{"formula": "BeGa₃Cu₃Hg₉Te₁₆", "sg": "I-42m", "xc": "ML-r²SCAN+rVV10", "phonon contribution to the Helmholtz free energy (T = 298 K) [meV per atom]": -66}
{"formula": "iron gallium fluoride FeGaF₆", "sg": "R-3", "xc": "ML-r2SCAN meta-GGA", "phonon contribution to the Helmholtz free energy (T = 298 K) [meV per atom]": 27}
{"formula": "magnesium tin iodide Mg₂SnI₆", "sg": "R3m", "xc": "ML-r²SCAN+rVV10", "phonon contribution to the Helmholtz free energy (T = 298 K) [meV per atom]": -69}
{"formula": "strontium tin oxide Sr₄Sn₃O₁₀", "sg": "I4/mmm", "xc": "ML-r2SCAN meta-GGA", "phonon contribution to the Helmholtz free energy (T = 298 K) [meV per atom]": 20}
{"formula": "Sb₂O₅", "sg": "C2/c", "xc": "ML-r2SCAN meta-GGA", "phonon contribution to the Helmholtz free energy (T = 298 K) [meV per atom]": 53}
{"formula": "barium niobium fluoride BaNbF₇", "sg": "P2₁/m", "xc": "ML-r2SCAN meta-GGA", "phonon contribution to the Helmholtz free energy (T = 298 K) [meV per atom]": 10}
{"formula": "barium iridium selenide BaIrSe₃", "sg": "C2/c", "xc": "ML-r2SCAN meta-GGA", "phonon contribution to the Helmholtz free energy (T = 298 K) [meV per atom]": -46}
{"formula": "magnesium nickel chromium oxide MgNiCrO₄", "sg": "C2/c", "xc": "ML-r²SCAN+U", "phonon contribution to the Helmholtz free energy (T = 298 K) [meV per atom]": 55}